Surrogate-model predictions

P42/nmc HfO2(001) on P63mc AlN(10-10); ML-predicted r2SCAN+rVV10; work of separation 2.3 J/m²
P63/mcm Hf5Ge3(0001) on Fm-3m PrH2(111); ML-predicted r2SCAN+rVV10; work of separation 2 J/m²
R-3m Sr3P2O8(0001) on P-3m1 MgO2H2(0001); ML-predicted r2SCAN+rVV10; work of separation 1 J/m²
platinum silicide (101) (Pnma)/Ti₂AlC (0001) (P6₃/mmc) interface; ML-predicted r2SCAN+rVV10; work of separation 4.5 J/m²
cobalt monosilicide (100) (P2₁3)/lithium bromide (100) (Fm-3m) interface; ML-predicted r2SCAN+rVV10 (remark: this method failed a lab check: work of separation); work of separation 0.4 J/m²
Pm-3n V3Si(111) on R-3 CaPdF6(01-12); ML-predicted r2SCAN+rVV10 (remark: this method failed a lab check: work of separation); work of separation 5.4 J/m²
hafnium monosilicide (210) (Pnma)/YCu₅ (10-10) (P6/mmm) interface; ML-predicted r2SCAN+rVV10; work of separation 2.7 J/m²
CuZn(110) on ZrO2(210) (polar orthorhombic hafnia structure); ML-predicted r2SCAN+rVV10 (remark: this method failed a lab check: a work of adhesion's change between two substrates); work of separation 1 J/m²